ML estimates for real and hypothetical materials.

[ML-r²SCAN] La2NiB10 (Pbam): bare plasma frequency ωpl = 2.9 eV
[ML-r²SCAN] tetragonal Ta₂MnCoRu₄ (P4/mmm): bare plasma frequency ωpl = 3.5 eV
[ML-r²SCAN] orthorhombic Y₃RuGe₂ (Pnma): bare plasma frequency ωpl = 1.7 eV
[ML-r²SCAN] tetragonal CaY₂Zn₆Cu₆ (P4mm): bare plasma frequency ωpl = 5.5 eV